Estimates from a network trained on simulations for materials that may not exist (not calculations):

Task: estimate the ML-r2SCAN+rVV10 with HSE06 band edges result for a ScPt3(111) (Pm-3m) contact on BaCu2O2(100) (I41/amd) (remark: this method failed a lab check).
Answer: Schottky barrier height for electrons 0.94 eV

Q: What does ML-r2SCAN+rVV10 with HSE06 band edges give for a TiAl(101) (P4/mmm) contact on InPO4(001) (Cmcm) (remark: this method failed a lab check)?
A: The Schottky barrier height for electrons is 1.26 eV.

Q: What does ML-r2SCAN+rVV10 with HSE06 band edges give for a MoN(10-10) (P63mc) contact on Cu2SiSe3(010) (Cc) (remark: this method failed a lab check)?
A: The Schottky barrier height for electrons is 0.54 eV.

Q: What does ML-r2SCAN+rVV10 with HSE06 band edges give for P63/mmc Mo2GaC(0001) on Cmcm Ca3VN3(010) (remark: this method failed a lab check)?
A: The Schottky barrier height for electrons is 0.70 eV.

Q: What does ML-r2SCAN+rVV10 with HSE06 band edges give for a Cu(100) (Fm-3m) contact on Cu2CdSiS4(001) (I-42m) (remark: this method failed a lab check)?
A: The Schottky barrier height for electrons is 0.87 eV.

Task: estimate the ML-r2SCAN+rVV10 with HSE06 band edges result for P-3m1 PtSe2(0001) on Pnnm OsAs2(010) (remark: this method failed a lab check).
Answer: Schottky barrier height for electrons 0.21 eV

Task: estimate the ML-r2SCAN+rVV10 with HSE06 band edges result for a NbSi2(0001) (P6222) contact on PbI2(0001) (P63mc) [4H polytype] (remark: this method failed a lab check).
Answer: Schottky barrier height for electrons -0.35 eV

Task: estimate the ML-r2SCAN+rVV10 with HSE06 band edges result for a Cu3Sn(001) (Pmmn) contact on As2O5(101) (P212121) (remark: this method failed a lab check).
Answer: Schottky barrier height for electrons 0.43 eV

Q: What does ML-r2SCAN+rVV10 with HSE06 band edges give for I41md NbP(001) on R-3m AgScO2(11-20), fit 4 (remark: this method failed a lab check)?
A: The Schottky barrier height for electrons is 0.92 eV.

Task: estimate the ML-r2SCAN+rVV10 with HSE06 band edges result for P-3m1 Ta2C(01-11) on P21/c CaTiSiO5(100) (remark: this method failed a lab check).
Answer: Schottky barrier height for electrons 0.42 eV

Q: What does ML-r2SCAN+rVV10 with HSE06 band edges give for a Fe2B(001) (I4/mcm) contact on AlN(11-20) (P63mc), fit 2 (remark: this method failed a lab check)?
A: The Schottky barrier height for electrons is 2.67 eV.

Task: estimate the ML-r2SCAN+rVV10 with HSE06 band edges result for a Mo(100) (Im-3m) contact on Sb2Se3(100) (Pnma) (remark: this method failed a lab check).
Answer: Schottky barrier height for electrons 0.68 eV

Q: What does ML-r2SCAN+rVV10 with HSE06 band edges give for a CoPt(101) (P4/mmm) contact on ZrS2(0001) (P-3m1) (remark: this method failed a lab check)?
A: The Schottky barrier height for electrons is 0.26 eV.

Q: What does ML-r2SCAN+rVV10 with HSE06 band edges give for an Au(111) (Fm-3m) contact on RbNdO2(10-14) (R-3m) (remark: this method failed a lab check; 4f levels left out)?
A: The Schottky barrier height for electrons is 3.03 eV.

Q: What does ML-r2SCAN+rVV10 with HSE06 band edges give for a ThNi2(10-10) (P6/mmm) contact on GaN(11-20) (P63mc), fit 2 (remark: this method failed a lab check)?
A: The Schottky barrier height for electrons is 1.14 eV.

Q: What does ML-r2SCAN+rVV10 with HSE06 band edges give for a WSi2(110) (I4/mmm) contact on CaO(100) (Fm-3m) (remark: this method failed a lab check)?
A: The Schottky barrier height for electrons is 2.16 eV.